K₃WN₃ (C2/m), W_K, under the most favorable growth conditions for the defect by ML-r2SCAN with HSE06 band edges (remark: further charges may be stable) -> defect formation energy E^f for a mid-gap Fermi level 4.33 eV
RuAs₂ (P2₁/c), Te_As, under the most favorable growth conditions for the defect by ML-r2SCAN with HSE06 band edges (remark: further charges may be stable) -> defect formation energy E^f for a mid-gap Fermi level 0.24 eV
Sc₂S₃ (Fddd), Sᵢ, under the most favorable growth conditions for the defect by ML-r2SCAN with HSE06 band edges (remark: further charges may be stable) -> defect formation energy E^f for a mid-gap Fermi level 1.46 eV
Cu₂B₂SeS₃ (C2), N_Se, under the most favorable growth conditions for the defect by ML-r2SCAN with HSE06 band edges (remark: further charges may be stable) -> defect formation energy E^f for a mid-gap Fermi level 2.05 eV